{"compound": "interface of Si with Al0.8125Ga0.1875As0.875P0.125, coherently strained to (001)-oriented Ge", "method": "ML-HSE06 + SOC", "remark": "this method failed a lab check", "CBO (Al0.8125Ga0.1875As0.875P0.125 relative to Si) [eV]": 0.70}
{"compound": "interface of MgS1−xTex (x = 0.9375) with ZnxMg1−xTe (x = 0.4375), coherently strained to (001)-oriented CdTe", "method": "ML-HSE06 + SOC", "remark": "this method failed a lab check", "CBO (Zn0.4375Mg0.5625Te relative to MgS0.0625Te0.9375) [eV]": -0.19}
{"compound": "Hg0.0625Zn0.9375S0.6875Te0.3125/In0.5Ga0.5As0.25P0.75 on GaAs(001)", "method": "ML-HSE06 + SOC", "remark": "this method failed a lab check", "CBO (In0.5Ga0.5As0.25P0.75 relative to Hg0.0625Zn0.9375S0.6875Te0.3125) [eV]": -0.08}
{"compound": "Si0.71875Ge0.28125/Si0.8125Ge0.1875 on Si0.6875Ge0.3125(001)", "method": "ML-HSE06 + SOC", "remark": "this method failed a lab check", "CBO (Si0.8125Ge0.1875 relative to Si0.71875Ge0.28125) [eV]": -0.08}
{"compound": "In0.4375Ga0.5625As/GaAs0.75P0.25 on GaAs0.5P0.5(001)", "method": "ML-HSE06 + SOC", "remark": "this method failed a lab check", "CBO (GaAs0.75P0.25 relative to In0.4375Ga0.5625As) [eV]": 0.52}
{"compound": "interface of InxGa1−xSb (x = 0.3125) with AlAs1−xSbx (x = 0.75), coherently strained to (110)-oriented GaSb", "method": "ML-HSE06 + SOC", "remark": "this method failed a lab check", "CBO (AlAs0.25Sb0.75 relative to In0.3125Ga0.6875Sb) [eV]": 0.43}
{"compound": "CdS0.375Se0.5625Te0.0625/InP on InP(110)", "method": "ML-HSE06 + SOC", "remark": "this method failed a lab check", "CBO (InP relative to CdS0.375Se0.5625Te0.0625) [eV]": 0.26}
{"compound": "interface of In0.125Ga0.875As0.625Sb0.375 with InxGa1−xAs (x = 0.5), coherently strained to (001)-oriented In0.75Al0.25As", "method": "ML-HSE06 + SOC", "remark": "this method failed a lab check", "CBO (In0.5Ga0.5As relative to In0.125Ga0.875As0.625Sb0.375) [eV]": -0.24}
{"compound": "interface of InAs1−xSbx (x = 0.0625) with InxAl1−xSb (x = 0.0625), coherently strained to (110)-oriented AlP", "method": "ML-HSE06 + SOC", "remark": "this method failed a lab check", "CBO (In0.0625Al0.9375Sb relative to InAs0.9375Sb0.0625) [eV]": 0.40}
{"compound": "interface of GaAs with Zn0.125Mg0.875S0.3125Se0.6875, coherently strained to (001)-oriented GaAs", "method": "ML-HSE06 + SOC", "remark": "this method failed a lab check", "CBO (Zn0.125Mg0.875S0.3125Se0.6875 relative to GaAs) [eV]": 0.34}
{"compound": "Zn0.75Mg0.25Se/In0.1875Ga0.8125Sb on Ge(110)", "method": "ML-HSE06 + SOC", "remark": "this method failed a lab check", "CBO (In0.1875Ga0.8125Sb relative to Zn0.75Mg0.25Se) [eV]": -0.28}
{"compound": "interface of InAs with Si, coherently strained to (110)-oriented AlAs0.5P0.5", "method": "ML-HSE06 + SOC", "remark": "this method failed a lab check", "CBO (Si relative to InAs) [eV]": 0.35}
{"compound": "interface of InxAl1−xAs (x = 0.4375) with AlAs1−xSbx (x = 0.125), coherently strained to (001)-oriented In0.5625Al0.4375As", "method": "ML-HSE06 + SOC", "remark": "this method failed a lab check", "CBO (AlAs0.875Sb0.125 relative to In0.4375Al0.5625As) [eV]": 0.05}
{"compound": "interface of In0.125Al0.375Ga0.5As0.125P0.875 with In0.1875Al0.25Ga0.5625As0.3125Sb0.6875, coherently strained to (001)-oriented AlSb", "method": "ML-HSE06 + SOC", "remark": "this method failed a lab check", "CBO (In0.1875Al0.25Ga0.5625As0.3125Sb0.6875 relative to In0.125Al0.375Ga0.5As0.125P0.875) [eV]": 0.29}
{"compound": "interface of AlAs1−xSbx (x = 0.125) with InxAl1−xAs (x = 0.25), coherently strained to (001)-oriented InP", "method": "ML-HSE06 + SOC", "remark": "this method failed a lab check", "CBO (In0.25Al0.75As relative to AlAs0.875Sb0.125) [eV]": 0.16}
{"compound": "interface of AlAs with CdxMg1−xS (x = 0.4375), coherently strained to (001)-oriented GaAs", "method": "ML-HSE06 + SOC", "remark": "this method failed a lab check", "CBO (Cd0.4375Mg0.5625S relative to AlAs) [eV]": -0.38}
{"compound": "interface of InAs1−xPx (x = 0.25) with ZnS1−xSex (x = 0.875), coherently strained to (110)-oriented GaAs", "method": "ML-HSE06 + SOC", "remark": "this method failed a lab check", "CBO (ZnS0.125Se0.875 relative to InAs0.75P0.25) [eV]": 0.56}
{"compound": "In0.6875Al0.3125As/In0.1875Ga0.8125P0.5Sb0.5 on InP(110)", "method": "ML-HSE06 + SOC", "remark": "this method failed a lab check", "CBO (In0.1875Ga0.8125P0.5Sb0.5 relative to In0.6875Al0.3125As) [eV]": 0.28}
{"compound": "In0.875Ga0.125As/ZnSe on InP(001)", "method": "ML-HSE06 + SOC", "remark": "this method failed a lab check", "CBO (ZnSe relative to In0.875Ga0.125As) [eV]": 0.75}
{"compound": "interface of ZnxCd1−xSe (x = 0.25) with InxAl1−xAs (x = 0.5), coherently strained to (001)-oriented Zn0.625Cd0.375Se", "method": "ML-HSE06 + SOC", "remark": "this method failed a lab check", "CBO (In0.5Al0.5As relative to Zn0.25Cd0.75Se) [eV]": 0.56}
{"compound": "interface of AlAs1−xSbx (x = 0.875) with InAs, coherently strained to (001)-oriented In0.5625Ga0.4375Sb", "method": "ML-HSE06 + SOC", "remark": "this method failed a lab check", "CBO (InAs relative to AlAs0.125Sb0.875) [eV]": -1.33}
{"compound": "GaAs/ZnS0.1875Te0.8125 on InP(001)", "method": "ML-HSE06 + SOC", "remark": "this method failed a lab check", "CBO (ZnS0.1875Te0.8125 relative to GaAs) [eV]": 0.85}
{"compound": "interface of ZnSe with In0.5Al0.5As0.4375P0.5625, coherently strained to (001)-oriented In0.5625Al0.4375P", "method": "ML-HSE06 + SOC", "remark": "this method failed a lab check", "CBO (In0.5Al0.5As0.4375P0.5625 relative to ZnSe) [eV]": 0.20}
{"compound": "Al0.8125Ga0.1875N/In0.3125Al0.1875Ga0.5N on GaN(0001)", "method": "ML-HSE06 + SOC", "remark": "this method failed a lab check", "CBO (In0.3125Al0.1875Ga0.5N relative to Al0.8125Ga0.1875N) [eV]": -1.58}
{"compound": "interface of InxGa1−xAs (x = 0.3125) with Zn0.5625Mg0.4375S0.8125Se0.1875, coherently strained to (001)-oriented Zn0.875Cd0.125Se", "method": "ML-HSE06 + SOC", "remark": "this method failed a lab check", "CBO (Zn0.5625Mg0.4375S0.8125Se0.1875 relative to In0.3125Ga0.6875As) [eV]": 0.68}
{"compound": "interface of InxGa1−xSb (x = 0.5) with In0.0625Al0.9375As0.5625Sb0.4375, coherently strained to (001)-oriented In0.25Al0.75As", "method": "ML-HSE06 + SOC", "remark": "this method failed a lab check", "CBO (In0.0625Al0.9375As0.5625Sb0.4375 relative to In0.5Ga0.5Sb) [eV]": 0.25}
{"compound": "In0.5625Ga0.4375Sb/InSb on GaSb(001)", "method": "ML-HSE06 + SOC", "remark": "this method failed a lab check", "CBO (InSb relative to In0.5625Ga0.4375Sb) [eV]": -0.01}
{"compound": "interface of Si with InP1−xAsx (x = 0.25), coherently strained to (001)-oriented Si0.6875Ge0.3125", "method": "ML-HSE06 + SOC", "remark": "this method failed a lab check", "CBO (InP0.75As0.25 relative to Si) [eV]": 0.21}
{"compound": "interface of Al0.3125Ga0.6875As0.625Sb0.375 with GaP1−xSbx (x = 0.5), coherently strained to (001)-oriented InP", "method": "ML-HSE06 + SOC", "remark": "this method failed a lab check", "CBO (GaP0.5Sb0.5 relative to Al0.3125Ga0.6875As0.625Sb0.375) [eV]": 0.07}
{"compound": "interface of Si1−xGex (x = 0.4375) with Ge, coherently strained to (001)-oriented Si0.3125Ge0.6875", "method": "ML-HSE06 + SOC", "remark": "this method failed a lab check", "CBO (Ge relative to Si0.5625Ge0.4375) [eV]": 0.35}
{"compound": "interface of Hg0.375Zn0.3125Mg0.3125S0.4375Se0.3125Te0.25 with Hg0.125Zn0.625Mg0.25Se, coherently strained to (110)-oriented GaAs", "method": "ML-HSE06 + SOC", "remark": "this method failed a lab check", "CBO (Hg0.125Zn0.625Mg0.25Se relative to Hg0.375Zn0.3125Mg0.3125S0.4375Se0.3125Te0.25) [eV]": 0.37}
{"compound": "interface of GaSb with AlAs1−xSbx (x = 0.625), coherently strained to (110)-oriented InP", "method": "ML-HSE06 + SOC", "remark": "this method failed a lab check", "CBO (AlAs0.375Sb0.625 relative to GaSb) [eV]": 0.03}